Surrogate-model predictions

film of YZn(100) on NiGe(001)
functional: ML-predicted r²SCAN+rVV10
ideal work of separation: 3.07 J/m^2

film of LaSn₃(100) on AlInP₂(112) [zincblende (110)]
functional: ML-predicted r²SCAN+rVV10
remark: this method failed a lab check: work of separation
ideal work of separation: 1.13 J/m^2

Cmce Ga(001) on Fddd TiSi2(111)
functional: ML-predicted r²SCAN+rVV10
ideal work of separation: 1.59 J/m^2

film of VH₂(111) on Pa(101)
functional: ML-predicted r²SCAN+rVV10
ideal work of separation: 2.7 J/m^2

film of YB₂(10-11) on Mo(100)
functional: ML-predicted r²SCAN+rVV10
ideal work of separation: 3.88 J/m^2

I4/mcm Cr5B3(101) on R-3c CaCO3(10-14)
functional: ML-predicted r²SCAN+rVV10
remark: this method failed a lab check: work of separation
ideal work of separation: 1.23 J/m^2

Pm-3m SrHg(100) on R-3 La4Ti3O12(0001)
functional: ML-predicted r²SCAN+rVV10
remark: this method failed a lab check: work of separation
ideal work of separation: 1.18 J/m^2

P6/mmm YCo5(11-21) on F-43m SiC(110)
functional: ML-predicted r²SCAN+rVV10
remark: this method failed a lab check: work of separation
ideal work of separation: 3.65 J/m^2

Co(0001)/TaN(11−20) (ε-TaN structure) stack
functional: ML-predicted r²SCAN+rVV10
remark: this method has passed no lab check, and failed one on pairs that react
ideal work of separation: 2.85 J/m^2

P6/mmm YbSi2(10-11) on F-43m AgI(110)
functional: ML-predicted r²SCAN+rVV10
remark: this method failed a lab check: work of separation
ideal work of separation: 0.73 J/m^2

film of Cr(111) on Cr₂AlC(0001)
functional: ML-predicted r²SCAN+rVV10
ideal work of separation: 4.57 J/m^2

P6/mmm HfB2(11-20) on P63mc CuI(10-10)
functional: ML-predicted r²SCAN+rVV10
remark: this method failed a lab check: work of separation
ideal work of separation: 1.59 J/m^2